Within ML-r2SCAN+rVV10 with HSE06 band edges, a BaF2 (111)/TiO2 (100) (P4_2/mnm) junction is found to have a VBO (BaF2 − TiO2) of -2.2 eV.
V_Ce[0] in orthorhombic cerium zirconium nitride (Ce2ZrN3) (No. 71) (Ce-rich conditions) was studied in ML-r²SCAN, where its formation energy equals 3.2 eV.
Within ML-r2SCAN, from the Fermi surface, monoclinic Y-Au-Al compound Y3Au2Al4 (No. 12) is found to have an average plasma frequency ωp of 3.5 eV.
Within ML-r²SCAN, the (001) surface of Ti2Ga3Ag (P4/mmm) is found to have a workfunction of 4.2 eV.